Estimates from a network trained on simulations for real and hypothetical materials

trigonal K4Ge5O12 (P-3m1, trigonal)
functional: ML-DD-r2SCANH with spin-orbit coupling
estimated bandgap energy: 6.4 eV

monoclinic SnV2O7 (C2/m, monoclinic)
functional: ML-HSE
estimated bandgap energy: 3.9 eV